formula, symmetry, system, functional, remark, result
Mg2O37P9Sc3Si4, P-1, "interstitial P, in the growth that favours it most", ML-r²SCAN with HSE06 band edges, further charges may be stable, defect formation energy with EF halfway between the VBM and CBM 5.25 eV
Cu2O4SrZr, I222, -, ML-HSE06 hybrid DFT, -, high-frequency dielectric constant 4.31
Cu3Au(111) on TiSi2(111) (C54 structure), -, -, ML-r²SCAN+rVV10, this method failed a lab check, separation work 2.50 J/m^2
a-SrO-SiO2-MgO (molar ratio 44:43:13), -, -, ML-r2SCAN meta-GGA, a learned potential made the glass, estimated band gap including tail states 4.21 eV
BaSrZr6C2S10, P3221, "neutral S vacancy, S-rich", ML-r2SCAN meta-GGA, -, formation energy 3.40 eV
Ca2PtTe6, Amm2, -, ML-r2SCAN meta-GGA, -, plasma energy ħω_p 3.71 eV
CuGa8O16Tb2, P21/c, -, ML-r²SCAN+U, -, ΔEf -2.43 eV per atom
Ni4O3, C2/c, -, ML-r2SCAN meta-GGA, -, ΔEf -0.85 eV per atom
a-GeO2-SnO2-ZnO (molar ratio 39:36:25), -, -, ML-r²SCAN+rVV10, a learned potential made the glass, modulus of elasticity in tension 94 GPa
O3SrTe4(110) surface, Cmmm, -, ML-r²SCAN+rVV10, -, E_vac − EF 4.57 eV
MoSi2(110) [I4/mmm] on CdO(100) [Fm-3m], -, -, ML-r²SCAN+rVV10 with HSE06 band edges, this method failed a lab check, electron Schottky barrier -1.02 eV
amorphous P81Na19 oxide, -, -, ML-r²SCAN+rVV10, a learned potential made the glass, density 2.57 g/cm3